Estimated by a model fitted to DFT

estimated HSE06 predicts that Li on Al's site next to Mo on Al's site in theta-Al2O3 (C2/m) has a pair binding energy ((Li_{Al}–Mo_{Al}) (q = 0) formed from Li_{Al} (q = -2) + Mo_{Al} (q = +2), energy released on pairing) of 2.26 eV.
ML-estimated HSE06 gives the Ag-B pair (Ag_{Si}–B_{Si}) in Si a pair binding energy ((Ag_{Si}–B_{Si}) (q = -1) formed from Ag_{Si} (q = 0) + B_{Si} (q = -1), energy released on pairing) of 0.27 eV.
surrogate HSE06 predicts that Ge on Ce's site next to interstitial Cu in cubic CeO2 has a pair binding energy ((Ge_{Ce}–Cuᵢ) (q = +3) formed from Ge_{Ce} (q = +1) + Cuᵢ (q = +2), energy released on pairing) of 0.81 eV.
ML-HSE06 predicts that the Zn-Zr pair (Zn_{W}–Zr_{W}) in 2H-WSe₂ has a pair binding energy ((Zn_{W}–Zr_{W}) (q = -3) formed from Zn_{W} (q = -1) + Zr_{W} (q = -2), energy released on pairing) of -0.37 eV.
surrogate HSE06 predicts that Si on Hf's site next to interstitial Cr in monoclinic HfO2 (P21/c) (remark: shallow levels aren't counted) has a charge-state transition level (+/0) referenced to the VBM of 3.7 eV.
ML-HSE06 predicts that the Li-Zn pair (Liᵢ–Znᵢ) in ZnO has a pair binding energy ((Liᵢ–Znᵢ) (q = +1) formed from Liᵢ (q = +1) + Znᵢ (q = +2) + 2 e⁻, energy released on pairing) of -0.32 eV.
estimated HSE06 predicts that Mg on Ti's site next to interstitial Cu in rutile TiO2 (P42/mnm) (remark: shallow levels aren't counted) has a charge-state transition level (2+/+) under the CBM of 3.05 eV.
ML-estimated HSE06 gives Be on Al's site next to La on Al's site in wurtzite AlN (P63mc) a pair binding energy ((Be_{Al}–La_{Al}) (q = +2) formed from Be_{Al} (q = 0) + La_{Al} (q = +2), energy released on pairing) of 0.9 eV.
surrogate HSE06 gives the Sn-Fe pair (Sn_{C}–Feᵢ) in diamond (C) (remark: shallow levels aren't counted) a charge-state transition level (0/−) referenced to the VBM of 4.18 eV.
ML-predicted HSE06 predicts that O on Si's site next to interstitial Li in Si2N2O (Cmc21) (remark: shallow levels aren't counted) has a charge-state transition level (2+/+) referenced to the VBM of 0.58 eV.
ML-HSE06 gives Ag on Zr's site next to Ta on Si's site in ZrSiO4 (I41/amd) a pair binding energy ((Ag_{Zr}–Ta_{Si}) (q = -2) formed from Ag_{Zr} (q = -3) + Ta_{Si} (q = +1), energy released on pairing) of 1.39 eV.
surrogate HSE06 predicts that Zr on Zn's site next to interstitial F in zinc-blende ZnSe (F-43m) has a pair binding energy (n-type limit, EF = Ec, energy released on pairing) of 0.4 eV.
ML-HSE06 predicts that the C-Fe pair (C_{O}–Feᵢ) in m-ZrO₂ has a pair binding energy (neutral pair from neutral constituents, energy released on pairing) of 2.5 eV.
ML-predicted HSE06 gives the As-Nb pair (As_{Ga}–Nb_{Ga}) in GaP a pair binding energy ((As_{Ga}–Nb_{Ga}) (q = +3) formed from As_{Ga} (q = +2) + Nb_{Ga} (q = +1), energy released on pairing) of -0.52 eV.
surrogate HSE06 gives the La-P pair (La_{Hf}–P_{Hf}) in hafnon (HfSiO₄) a pair binding energy ((La_{Hf}–P_{Hf}) (q = +1) formed from La_{Hf} (q = 0) + P_{Hf} (q = +1), energy released on pairing) of 0.68 eV.
estimated HSE06 predicts that the Mg-Mn pair (Mg_{Zr}–Mnᵢ) in HfZrO₄ (#7) (an ordered alloy) has a pair binding energy ((Mg_{Zr}–Mnᵢ) (q = +1) formed from Mg_{Zr} (q = -2) + Mnᵢ (q = +3), energy released on pairing) of 2.07 eV.
estimated HSE06 gives Be on Zn's site next to Zn on Ga's site in InGaZnO4 (P2/m) (an ordered alloy) a pair binding energy (p-type limit, EF = Ev, energy released on pairing) of 0.2 eV.
ML-predicted HSE06 gives the La-Y pair (La_{Y}–Yᵢ) in cubic Y₂O₃ a pair binding energy ((La_{Y}–Yᵢ) (q = -1) formed from La_{Y} (q = 0) + Yᵢ (q = -1), energy released on pairing) of 0.54 eV.
surrogate HSE06 gives the P-Sc pair (P_{O}–Sc_{Ti}) in tetragonal SrTiO₃ a pair binding energy ((P_{O}–Sc_{Ti}) (q = +4) formed from P_{O} (q = +5) + Sc_{Ti} (q = -1), energy released on pairing) of 0.38 eV.
estimated r²SCAN gives Cᵢ diffusion in rhombohedral YOF (q=0) a migration barrier of 1.56 eV.
ML-predicted r²SCAN gives Auᵢ diffusion in fluorite-type CaF₂ (q=-1) a migration barrier of 0.94 eV.
ML-HSE06 predicts that Al on Sn's site next to interstitial Cr in rutile SnO2 (P42/mnm) has a pair binding energy (neutral pair from neutral constituents, energy released on pairing) of 3 eV.
ML-estimated HSE06 predicts that Coᵢ diffusion in orthorhombic YF₃ (q=+3) has a migration barrier of 2.05 eV.
surrogate r²SCAN predicts that Pdᵢ diffusion in hexagonal La₂O₃ (q=+2) has a migration barrier of 1.11 eV.